A fitted model's guesses for possibly hypothetical materials:

Zn2Li4Mg [I4/mmm]; ML-r²SCAN; absorption of a small sphere in water (700 to 1350 nm) 2.07 μm²/μm³
Ga3Ir4TiSc2 [Pmma]; ML-r²SCAN; density 11.8 g/cm³